Task: estimate the ML-r2SCAN meta-GGA result for Cu4Sb3Te2 (P63/mmc, no. 194).
Answer: estimated electronic band gap 0.0 eV